{"formula": "I-42d ZnCN2(110) on P42/nmc Zn3P2(001)", "xc": "ML-r2SCAN+rVV10 with HSE06 band edges", "valence band offset ΔEv (positive if lower in Zn3P2) [eV]": -2.60}